Nb$_2$ThCaO$_8$ in C2, evaluated at temperature T = 300 K by ML-DFT (r2SCAN) -> isotope-pure lattice thermal conductivity (LTC) 2.42 W m⁻¹ K⁻¹
CaYInTe3 in P3m1, at 300 K by ML-r²SCAN+rVV10 -> isotope-pure lattice thermal conductivity (LTC) 1.41 W m⁻¹ K⁻¹
LiMnGeO4 in Imma, at 300 K by ML-DFT (r2SCAN) -> isotope-pure lattice thermal conductivity (LTC) 15.9 W m⁻¹ K⁻¹
AlBeGeN$_3$ in Cmc2$_1$, evaluated at temperature T = 300 K by ML-DFT (r2SCAN) -> isotope-pure lattice thermal conductivity (LTC) 76 W m⁻¹ K⁻¹
InB$_4$P$_5$ in I$\bar{4}$, temperature: 300 by ML-r²SCAN+rVV10 -> κ$_L$ (avg., isotopically pure, 300 K, r2SCAN-BTE) 52 W m⁻¹ K⁻¹
Ga$_5$O$_9$B in Cmc2$_1$, evaluated at temperature T = 300 K by ML-DFT (r2SCAN) -> isotope-pure lattice thermal conductivity (LTC) 4.1 W m⁻¹ K⁻¹
CuYSrSeS$_2$ in Cmcm by ML-DFT (r2SCAN) -> κ$_L$ (avg., isotopically pure, 300 K, r2SCAN-BTE) 2.47 W m⁻¹ K⁻¹
Sc$_2$YN$_3$ in P6$_3$mc, temperature: 300 by ML-DFT (r2SCAN) -> κ$_L$ (avg., isotopically pure, 300 K, r2SCAN-BTE) 19.4 W m⁻¹ K⁻¹
NaLi2Hf3ScN6 in P1, at 300 K by ML-DFT (r2SCAN) -> isotope-pure lattice thermal conductivity (LTC) 8.8 W m⁻¹ K⁻¹
Y4TeS7 in C2/m by ML-DFT (r2SCAN) -> κ$_L$ (avg., isotopically pure, 300 K, r2SCAN-BTE) 2.75 W m⁻¹ K⁻¹
Cs2PaNpSe6 in Fm-3m, temperature: 300 by ML-r²SCAN+rVV10 -> κ$_L$ (avg., isotopically pure, 300 K, r2SCAN-BTE) 1.59 W m⁻¹ K⁻¹
TiGe$_7$O$_{16}$ in Cmmm, temperature: 300 by ML-DFT (r2SCAN) -> κ$_L$ (avg., isotopically pure, 300 K, r2SCAN-BTE) 30.0 W m⁻¹ K⁻¹
CdSe (cadmium selenide) in P6$_3$/mmc, evaluated at temperature T = 300 K by ML-r²SCAN+rVV10 -> isotope-pure lattice thermal conductivity (LTC) 1.44 W m⁻¹ K⁻¹
ordered GaSb$_{0.1}$P$_{0.9}$ in Cm by ML-DFT (r2SCAN) -> κ$_L$ (avg., isotopically pure, 300 K, r2SCAN-BTE) 38 W m⁻¹ K⁻¹
MnCa$_2$N$_3$ in P$\bar{1}$, evaluated at temperature T = 300 K by ML-DFT (r2SCAN) -> isotope-pure lattice thermal conductivity (LTC) 4.6 W m⁻¹ K⁻¹
InZnCuS$_3$ in P2$_1$ by ML-DFT (r2SCAN) -> κ$_L$ (avg., isotopically pure, 300 K, r2SCAN-BTE) 9.2 W m⁻¹ K⁻¹
Na3Be2ZnP3 in Cmcm, at 300 K by ML-DFT (r2SCAN) -> isotope-pure lattice thermal conductivity (LTC) 3.3 W m⁻¹ K⁻¹
AlNiLi$_2$O$_4$ in P2/m, evaluated at temperature T = 300 K by ML-r²SCAN+U -> isotope-pure lattice thermal conductivity (LTC) 13.6 W m⁻¹ K⁻¹
AsON in Cc by ML-DFT (r2SCAN) -> κ$_L$ (avg., isotopically pure, 300 K, r2SCAN-BTE) 10.3 W m⁻¹ K⁻¹
InAsO4 in Pnma, at 300 K by ML-DFT (r2SCAN) -> isotope-pure lattice thermal conductivity (LTC) 4.6 W m⁻¹ K⁻¹
Se11Te in C2 by ML-r²SCAN+rVV10 -> κ$_L$ (avg., isotopically pure, 300 K, r2SCAN-BTE) 1.34 W m⁻¹ K⁻¹
RuZrO$_4$ in I4$_1$md, evaluated at temperature T = 300 K by ML-DFT (r2SCAN) -> isotope-pure lattice thermal conductivity (LTC) 10.5 W m⁻¹ K⁻¹
Al2Sn7MoC3O26 in P-1, at 300 K by ML-DFT (r2SCAN) -> isotope-pure lattice thermal conductivity (LTC) 11.2 W m⁻¹ K⁻¹
Ca$_2$BaS$_3$ in P$\bar{3}$m1, evaluated at temperature T = 300 K by ML-r²SCAN+rVV10 -> isotope-pure lattice thermal conductivity (LTC) 5.4 W m⁻¹ K⁻¹
Tb$_2$BaSe$_4$ in Pnma by ML-DFT (r2SCAN) -> κ$_L$ (avg., isotopically pure, 300 K, r2SCAN-BTE) 2.20 W m⁻¹ K⁻¹
HfBa$_2$Se$_4$ in P4$_2$/ncm by ML-DFT (r2SCAN) -> κ$_L$ (avg., isotopically pure, 300 K, r2SCAN-BTE) 0.87 W m⁻¹ K⁻¹
Ga$_7$InSb$_7$N in Pnma, evaluated at temperature T = 300 K by ML-DFT (r2SCAN) -> isotope-pure lattice thermal conductivity (LTC) 6.4 W m⁻¹ K⁻¹
Ba$_2$HOBr in P3m1, evaluated at temperature T = 300 K by ML-r²SCAN+rVV10 -> isotope-pure lattice thermal conductivity (LTC) 4.2 W m⁻¹ K⁻¹
Sc$_4$YTb$_3$O$_{12}$ in Pm, evaluated at temperature T = 300 K by ML-r²SCAN+U -> isotope-pure lattice thermal conductivity (LTC) 3.06 W m⁻¹ K⁻¹
Ca2In2Te3 in R-3m, at 300 K by ML-DFT (r2SCAN) -> isotope-pure lattice thermal conductivity (LTC) 1.17 W m⁻¹ K⁻¹
TcSiO4 in Cmmm, temperature: 300 by ML-DFT (r2SCAN) -> κ$_L$ (avg., isotopically pure, 300 K, r2SCAN-BTE) 49 W m⁻¹ K⁻¹
GaLiGe$_2$Si$_5$As$_2$ in P31m, temperature: 300 by ML-r²SCAN+rVV10 -> κ$_L$ (avg., isotopically pure, 300 K, r2SCAN-BTE) 13.1 W m⁻¹ K⁻¹